# Neural-network predictions for known or invented materials (not first-principles results)

compound; space group; functional; static dielectric constant
monoclinic BeRb2F4; #14; ML-r2SCAN; 5.88
monoclinic ScBO3; #11; ML-r2SCAN; 10.7
triclinic Zn2GeO3; #2; ML-r2SCAN; 10.0
orthorhombic Ga3PSe3; #31; ML-HSEsol; 10.2